Estimates, from a fitted model

Columns: ML-estimated low-frequency dielectric constant; ML-estimated tensile modulus [GPa]
CoTeWO$_6$: 14.3, 90
TbIrTaO$_6$: 19.3, 175
Pr$_2$Be$_2$SiO$_7$: 12.1, 196
ZnTi(BO3)2: 14.6, 213
SiMoRu2O8: 16.4, 225
Zn$_2$W$_3$O$_8$: 13.1, 202
Sr$_2$Cd(SeO$_3$)$_3$: 8.8, 59
LaIn$_4$Sb$_3$O$_{15}$: 15.1, 181
Ag$_{1.2}$Na$_{1.8}$Zn$_2$SbO$_6$: 11.2, 101
Cs$_6$CaO$_4$: 11.9, 22.9
Eu2ZnGe2SeS6 [P-421m]: 9.8, 58
O$_4$SiTi [I4$_1$/amd]: 14.7, 292
Tm$_3$AsS$_3$ [R3m]: 15.5, 102
Ni0.918Zn0.102O2: 12.2, 123
Nb$_{0.1}$V$_{0.9}$AgO$_3$: 13.2, 49.6
SrZr0.7Hf0.3O3: 33.5, 223
Ce$_2$MnNiO$_6$: 20.6, 170
ZnTe$_{0.85}$MoC$_{0.15}$O$_6$: 14.9, 73
TmTiTaO$_6$: 26.2, 206
Na$_{0.1}$Ni$_{0.9}$O: 11.7, 210
K$_2$Ag$_4$Fe$_3$N$_{12}$O$_{24}$: 7.0, 38.3
Gd$_3$Sc$_{1.7}$Fe$_{3.3}$O$_{12}$: 24.8, 205
Ag$_{0.6}$Cu$_{0.4}$GaS$_2$: 8.7, 73
SrHgS$_2$: 15.8, 50